Estimates, from a fitted model

For each compound: ML-estimated band-gap energy [eV]; ML-estimated average atomic volume [Å³]
Ga5 Sb3 Sn1 Te1 | 0.59, 29
Cs<sub>1.84</sub>H<sub>0.16</sub>LiIrC<sub>6</sub>N<sub>6</sub> | 6.2, 18.8
rubidium silver bismuth sulfide RbAg<sub>2</sub>BiS<sub>3</sub> | 1.5, 25
mercury beryllium oxide Hg<sub>12</sub>Be<sub>17</sub>O<sub>29</sub> | 3.4, 11.7
Ba2Mn2.7Ni0.3Sb2O2 | 0.55, 22
Mn<sub>0.99</sub>Co<sub>0.01</sub>C<sub>2</sub>S<sub>2</sub>N<sub>2</sub> | 4.2, 18.2
neodymium zinc sulfide Nd<sub>4</sub>Zn<sub>5</sub>S<sub>13</sub> | 2.3, 21
barium tantalum vanadium sulfide BaTa<sub>2</sub>V<sub>2</sub>S<sub>11</sub> (R-3m) | 0.61, 23